Formula	Method	Remark	Work of separation [J/m²]
bilayer TaTe4Cl	ML-r2SCAN+rVV10	this method failed a lab check	0.308